Throughout this document, values are a machine-learned model's estimates of what the named functional would produce, not calculations or measurements. Some random noise has been added.

The estimated HSE06 number for the neutral binding energy (referenced to the two isolated neutral defects, positive if pairing is favoured) of the first-neighbour pair formed by Pd at a site normally held by Si and a single Y atom replacing Si in SiGe, ordered as zinc blende (the real alloy is random) is 1.16 eV.
The estimated HSE06 number for the interstitial binding energy (relative to the existing neutral cluster and a distant neutral interstitial, positive if bound) of one Li atom in an interstitial position added to the CV cluster in Si is 2.6 eV.
For the complex formed when interstitial H joins the N4V complex in silicon (remark: all defects neutral), estimated HSE06 gives the incremental interstitial binding energy as 1.7 eV.
The estimated HSE06 functional places the capture energy (drop in energy on adding one neutral interstitial to the neutral cluster) for the complex formed when one Cu atom in an interstitial position joins the N4V cluster in silicon at 0.7 eV.
With the estimated HSE06 functional, the neutral-pair binding energy (positive when the pair is more stable than its separate neutral parts) for a complex of the Mn interstitial and substitutional Se on the Si site at nearest-neighbour separation in SiGe, ordered as zinc blende (the real alloy is random) works out to 0.4 eV.
The short answer is that the estimated HSE06 trap binding energy (last interstitial only, all species neutral, positive if trapped) for the Pd_i defect held at the B3V complex in silicon is about 2.7 eV.
Applied to a single Br atom replacing Ge in the first coordination shell of an interstitial Sc atom in SiGe, ordered as zinc blende (the real alloy is random), estimated HSE06 gives the binding energy (separated minus paired, all defects neutral) as 2.46 eV.
In the case of a vacancy whose nearest neighbours include four N in Ge (Fd-3m) with F at an interstitial site attached, the interstitial detachment energy (cost of moving the added interstitial far from the cluster, all species neutral) from estimated HSE06 is about 1.6 eV.
For Ru substituting for Si next to an extra H atom between lattice sites in SiGe, the estimated HSE06 pair stabilization energy (energy saved by combining two neutral defects into a neutral complex) is 2.12 eV.
